Machine-learning estimates for materials that may not exist (not calculations):

ML-r²SCAN with HSE06 band edges run on KIO₄ (Pc), fluorine substituting for oxygen (remark: further charges may be stable) finished: transition level above valence band (+1/0) = 2.28 eV